These calculated values have been blurred a little, so none is exact.

For Ti5Si3 on Cd2SeTe(110) (remark: this method failed a lab check: a barrier's change between two contacts on one III–V crystal; this method failed a lab check: a barrier's change between two nitrides or other such compounds on Si or Ge), we find the approximate r2SCAN with HSE06 band edges n-type Schottky barrier height to be about -0.67 eV.
Approximate r2SCAN+rVV10 with HSE06 band edges n-type Schottky barrier height for the interface between CuZn (110) and rock salt-structured MgO (001): about 3.67 eV.
For the n-type Schottky barrier height of cubic PdCu3 (100)/triclinic HfZrO4 (001) [baddeleyite (001)] (remark: this method failed a lab check: a barrier's change between two metals on one substrate), approximate r2SCAN+rVV10 with HSE06 band edges yields 1.53 eV.
Approximate r2SCAN with hybrid band edges puts the CBO (In0.7La0.3O1.5 minus 4H-SiC) for 4H-SiC covered by In0.7La0.3O1.5 (remark: a learned potential made the glass; this method failed a lab check: barrier for electrons) at about -1.81 eV.
Result for fcc Co (110)/cubic ScNiSb (110) (remark: this method failed a lab check: a barrier's change between two metals on one substrate), approximate r2SCAN+rVV10 with HSE06 band edges level, n-type Schottky barrier height: about 0.04 eV.
The approximate r2SCAN with hybrid band edges functional places the CBO (Si0.8Hf0.2O1.22N0.52 minus GaN) for GaN covered by Si0.8Hf0.2O1.22N0.52 (remark: a learned potential made the glass; this method failed a lab check: barrier for electrons) at 2.52 eV.
The entry for a film of TaSi2 on InGaP2 (001) (remark: this method failed a lab check: a barrier's change between two contacts on one III–V crystal; this method failed a lab check: a barrier's change between two nitrides or other such compounds on Si or Ge) records the approximate r2SCAN with HSE06 band edges n-type Schottky barrier height as about 0.66 eV.
The n-type Schottky barrier height that approximate r2SCAN+rVV10 with HSE06 band edges assigns to monolayer WSi2N4 on IrTe2 (remark: this method failed a lab check: a barrier's change between two contacts, against spectra) is about 2.1 eV.
The approximate r2SCAN+rVV10 with HSE06 band edges result for the n-type Schottky barrier height of tetragonal InBi (001)/orthorhombic TiP2S6 (110) (remark: this method failed a lab check: a barrier's change between two metals on one substrate) is 0.3 eV.
The predicted n-type Schottky barrier height for tetragonal InBi (001)/orthorhombic GeAsSe (001) (remark: this method failed a lab check: a barrier's change between two metals on one substrate), using approximate r2SCAN+rVV10 with HSE06 band edges, is about 0.80 eV.
The n-type Schottky barrier height that approximate r2SCAN+rVV10 with HSE06 band edges assigns to cubic ZrIr3 (100)/TiO2 (112) [I41/amd] (remark: this method failed a lab check: a barrier's change between two metals on one substrate) is about 0.7 eV.
For MAX-phase Ti2AlN (0001)/cubic HfO2 (111) (remark: this method failed a lab check: a barrier's change between two metals on one substrate), the n-type Schottky barrier height expected from approximate r2SCAN+rVV10 with HSE06 band edges is about 1.15 eV.
Next is amorphous Hf1O1.71N0.19 on monolayer MoS2 (remark: a learned potential made the glass; this method failed its lab check), where approximate r2SCAN with hybrid band edges puts the CBO (Hf1O1.71N0.19 minus MoS2) at 2.0 eV.
If you need the n-type Schottky barrier height for a film of Ta5Si3 on 6H-SiC (000-1) (remark: this method failed its lab check), approximate r2SCAN with HSE06 band edges gives 1.33 eV.
Result for Ta2C on AlN(0001) (remark: this method failed its lab check), approximate r2SCAN with HSE06 band edges level, n-type Schottky barrier height: about 1.65 eV.
Going by approximate r2SCAN+rVV10 with HSE06 band edges, the n-type Schottky barrier height for cubic LaRu2 (111)/hexagonal MoS2 (0001) (remark: this method failed a lab check: a barrier's change between two metals on one substrate) should be about 0.45 eV.
This section concerns a film of NiAl on CdZnTe2 (001) (remark: this method failed a lab check: a barrier's change between two contacts on one III–V crystal; this method failed a lab check: a barrier's change between two nitrides or other such compounds on Si or Ge), whose n-type Schottky barrier height in approximate r2SCAN with HSE06 band edges is 0.5 eV.
